Learned estimates of DFT results for real and hypothetical materials:

ML-r2SCAN+rVV10 run on Ba₂UBr₅Cl₂ (Pnn2) finished: m*_DOS,h = 19 m₀